Estimates for ideal, clean interfaces

estimated r²SCAN+rVV10 gives HfN (100) on top of Y3TaO7 (010) (remark: this method failed a lab check: work of separation) a work of separation of 1.3 J/m². estimated r²SCAN+rVV10 gives AuSn (10-10) on top of Ni2Si (101) a work of separation of 2 J/m². estimated r²SCAN+rVV10 predicts that the interface between Cu (111) and Li3PO4 (110) (lithiophosphate structure) (remark: this method failed a lab check: a work of adhesion's change between two substrates) has a work of separation of 0.5 J/m². estimated r²SCAN+rVV10 predicts that Pt3Sn(111) on Mo-ended MoB2(0001) (rhombohedral MoB2 structure) (remark: this method has passed no lab check, and failed one on pairs that react) has a work of separation of 4.2 J/m². estimated r²SCAN+rVV10 predicts that P4/mmm CoPt(100) on Cmcm La3TaO7(001) (remark: this method failed a lab check: work of separation) has a work of separation of 2.3 J/m². estimated r²SCAN+rVV10 gives Rh (111) on top of HoHg (111) a work of separation of 3.8 J/m². estimated r²SCAN+rVV10 gives Ge (100) on top of SrTiO3 (110) a work of separation of 1.1 J/m². estimated r²SCAN+rVV10 gives Cmc21 Gd3GaO6(110) on Ama2 Sr2GeSe4(100) a work of separation of 0.8 J/m². estimated r²SCAN+rVV10 gives Sb2Te (0001) on top of NbSb2 (001) a work of separation of 1.5 J/m². estimated r²SCAN+rVV10 gives Tc (10-10) on top of MoSi2 (101) a work of separation of 5 J/m². estimated r²SCAN+rVV10 gives the interface between Al3Sc (111) and HfGeO4 (112) (scheelite structure) (remark: this method failed a lab check: a work of adhesion's change between two substrates) a work of separation of 2.2 J/m². estimated r²SCAN+rVV10 predicts that P63/mmc Re(10-10) on F-43m BN(110) (remark: this method failed a lab check: work of separation) has a work of separation of 2.2 J/m². estimated r²SCAN+rVV10 gives Li2Se (111) on top of cubic CdSe (111)A a work of separation of 0.6 J/m². estimated r²SCAN+rVV10 predicts that Be(0001) on Si-ended La2SiO5(010) (X1 oxyorthosilicate structure) (remark: this method failed a lab check: a work of adhesion's change between two substrates) has a work of separation of 0.8 J/m². estimated r²SCAN+rVV10 gives TiSi (110) on top of Bi12SiO20 (110) (remark: this method failed a lab check: work of separation) a work of separation of 1.8 J/m². estimated r²SCAN+rVV10 predicts that Pbcm TlF(100) on R-3c NaNO3(10-14) has a work of separation of 0.2 J/m². estimated r²SCAN+rVV10 predicts that ScGe2 (010) on top of TaB2 (10-11) has a work of separation of 2.2 J/m². estimated r²SCAN+rVV10 gives SrSn (001) on top of IrO2 (110) a work of separation of 2.6 J/m². estimated r²SCAN+rVV10 predicts that GeSe (001) on top of SiGe (110) has a work of separation of 1.3 J/m². estimated r²SCAN+rVV10 gives TiRe (110) on top of Bi (01-15) a work of separation of 2.6 J/m². estimated r²SCAN+rVV10 predicts that YTaO4 (001) on top of GdGaO3 (100) has a work of separation of 2 J/m². estimated r²SCAN+rVV10 predicts that LiBr (100) on top of Cu3TaSe4 (100) has a work of separation of 0.6 J/m². estimated r²SCAN+rVV10 predicts that NaCl (100) on top of SmSI (0001) has a work of separation of 0.2 J/m². estimated r²SCAN+rVV10 gives the interface between CuZn (110) and B-terminated TiB2 (0001) (aluminium diboride structure) (remark: this method has passed no lab check, and failed one on pairs that react) a work of separation of 3.7 J/m². estimated r²SCAN+rVV10 gives Si2N2O (110) on top of K3AuO (110) a work of separation of 1.3 J/m². estimated r²SCAN+rVV10 gives Pd3B (110) on top of NbAs (001) a work of separation of 4.1 J/m². estimated r²SCAN+rVV10 gives Pd3Te2 (021) on top of Ba3Nb2O8 (0001) (remark: this method failed a lab check: work of separation) a work of separation of 0.5 J/m². estimated r²SCAN+rVV10 predicts that ZrW2 (100) on top of Ag2O3 (010) (remark: this method failed a lab check: work of separation) has a work of separation of 10 J/m². estimated r²SCAN+rVV10 predicts that ZrB2 (10-11) on top of GaS (0001) (remark: this method failed a lab check: work of separation) has a work of separation of 0.6 J/m². estimated r²SCAN+rVV10 predicts that LaNi2 (110) on top of LaPd3 (110) has a work of separation of 3.1 J/m². estimated r²SCAN+rVV10 predicts that P63/mmc Tl(10-10) on R-3m LiCoO2(10-14) (remark: this method failed a lab check: work of separation) has a work of separation of 0.8 J/m². estimated r²SCAN+rVV10 gives Sr3Ti2O7 (001) on top of Ge (110) a work of separation of 0.8 J/m².